{"compound": "interface of InP with Sn on GaAs(110)", "method": "ML-HSE06 with spin–orbit coupling", "remark": "this method failed a lab check", "conduction band discontinuity ΔEc (positive if higher in the second layer) [eV]": -0.1}
{"compound": "GaAs0.25Sb0.75/In0.9375Al0.0625As on In0.25Al0.75As(001)", "method": "ML-HSE06 with spin–orbit coupling", "remark": "this method failed a lab check", "conduction band discontinuity ΔEc (positive if higher in the second layer) [eV]": -0.8}
{"compound": "interface of MgS1−xTex (x = 0.125) with InxGa1−xAs (x = 0.0625) on ZnSe(001)", "method": "ML-HSE06 with spin–orbit coupling", "remark": "this method failed a lab check", "conduction band discontinuity ΔEc (positive if higher in the second layer) [eV]": -0.6}
{"compound": "interface of AlxGa1−xN (x = 0.5) with InxGa1−xN (x = 0.1875) on GaN(10−10)", "method": "ML-HSE06 with spin–orbit coupling", "remark": "this method failed a lab check", "conduction band discontinuity ΔEc (positive if higher in the second layer) [eV]": -1.0}
{"compound": "interface of InxGa1−xAs (x = 0.5625) with In0.875Ga0.125As0.1875P0.8125 on In0.6875Ga0.3125As(001)", "method": "ML-HSE06 with spin–orbit coupling", "remark": "this method failed a lab check", "conduction band discontinuity ΔEc (positive if higher in the second layer) [eV]": 0.3}
{"compound": "interface of ZnxCd1−xS (x = 0.5625) with GaP1−xSbx (x = 0.4375) on MgS0.6875Se0.3125(001)", "method": "ML-HSE06 with spin–orbit coupling", "remark": "this method failed a lab check", "conduction band discontinuity ΔEc (positive if higher in the second layer) [eV]": 0.5}
{"compound": "interface of InAs with InxAl1−xSb (x = 0.25) on GaSb(001)", "method": "ML-HSE06 with spin–orbit coupling", "remark": "this method failed a lab check", "conduction band discontinuity ΔEc (positive if higher in the second layer) [eV]": 1.4}
{"compound": "interface of GaAs with InxGa1−xP (x = 0.25) on GaAs(110)", "method": "ML-HSE06 with spin–orbit coupling", "remark": "this method failed a lab check", "conduction band discontinuity ΔEc (positive if higher in the second layer) [eV]": 0.2}
{"compound": "Al0.125Ga0.875As/In0.3125Ga0.6875As0.625P0.375 on GaAs(001)", "method": "ML-HSE06 with spin–orbit coupling", "remark": "this method failed a lab check", "conduction band discontinuity ΔEc (positive if higher in the second layer) [eV]": -0.2}
{"compound": "interface of AlxGa1−xAs (x = 0.1875) with In0.1875Al0.8125As0.0625P0.9375 on GaAs(001)", "method": "ML-HSE06 with spin–orbit coupling", "remark": "this method failed a lab check", "conduction band discontinuity ΔEc (positive if higher in the second layer) [eV]": -0.3}
{"compound": "GaAs0.125Sb0.875/In0.625Al0.375As0.8125P0.1875 on GaAs(110)", "method": "ML-HSE06 with spin–orbit coupling", "remark": "this method failed a lab check", "conduction band discontinuity ΔEc (positive if higher in the second layer) [eV]": 0.0}
{"compound": "In0.5625Al0.1875Ga0.25P/Al0.3125Ga0.6875As0.5Sb0.5 on In0.75Ga0.25As0.0625P0.9375(001)", "method": "ML-HSE06 with spin–orbit coupling", "remark": "this method failed a lab check", "conduction band discontinuity ΔEc (positive if higher in the second layer) [eV]": 0.2}
{"compound": "interface of CdS1−xTex (x = 0.75) with MgSe1−xTex (x = 0.125) on Hg0.625Zn0.375Te(001)", "method": "ML-HSE06 with spin–orbit coupling", "remark": "this method failed a lab check", "conduction band discontinuity ΔEc (positive if higher in the second layer) [eV]": 0.8}
{"compound": "interface of InxGa1−xN (x = 0.1875) with AlxGa1−xN (x = 0.5625) on AlN(0001)", "method": "ML-HSE06 with spin–orbit coupling", "remark": "this method failed a lab check", "conduction band discontinuity ΔEc (positive if higher in the second layer) [eV]": 1.3}
{"compound": "interface of AlxGa1−xSb (x = 0.875) with GaSb on ZnTe(001)", "method": "ML-HSE06 with spin–orbit coupling", "remark": "this method failed a lab check", "conduction band discontinuity ΔEc (positive if higher in the second layer) [eV]": -0.3}
{"compound": "interface of Si1−xGex (x = 0.28125) with Si1−xGex (x = 0.4375) on Si0.78125Ge0.21875(110)", "method": "ML-HSE06 with spin–orbit coupling", "remark": "this method failed a lab check", "conduction band discontinuity ΔEc (positive if higher in the second layer) [eV]": 0.1}